Properties predicted by machine learning (not first-principles results):

When Na₂ZnPtO₄ (P2/m) is calculated with ML-DFT-r2SCAN, the bandgap (r2SCAN, SOC not included) is 1.55 eV.
We ran ML-DFT-r2SCAN on Y₄Ni₃Pt (Pm) and found that its imaginary part of the dielectric constant due to interband transitions at 1 eV is 32.3.
We ran ML-r2SCAN+rVV10 on Ca₂GaBr (P2₁/m) and found that its SOC-corrected formation energy is -1.20 eV per atom.
When MnPd₂P (Fm-3m) is calculated with ML-DFT-r2SCAN, the lowest plasmon energy is 15.9 eV.
When YInP₂ (P3m1) is calculated with ML-r2SCAN+rVV10, the shear wave velocity is 2.68 km/s.
We ran ML-DFT-r2SCAN on SrLa2Sc2O7 (P42/mnm) and found that its v_l is 6.57 km/s.
When NiAl₆Zn (P4/mmm) is calculated with ML-DFT-r2SCAN, the Poisson's ratio ν is 0.311.
We ran ML-DFT-r2SCAN on Li₄NbN₃ (Ibca) (absolute temperature 300 K) and found that its frequency ω at which the normalized cumulative κ_L reaches 50% is 79.5 cm^-1.
When LuBi₂O₄F (I-4m2) (absolute temperature 300 K) is calculated with ML-DFT-r2SCAN, the median phonon mean free path for heat conduction is 14.5 nm.
We ran ML-r2SCAN+rVV10 with HSE06 band edges on a cubic BaMoO₃(100)/rhombohedral NiBr₂(0001) stack (remark: this method failed a lab check) and found that its Schottky barrier Φ_p is 2.29 eV.
We ran ML-DFT-r2SCAN on Ba6Al5N (R-3c) and found that its Poisson's ratio ν is 0.249.
When Al₃S₃Br (Pnma) is calculated with ML-r2SCAN+rVV10, the phonon free energy F_ph(100 K) is 45.1 meV/atom.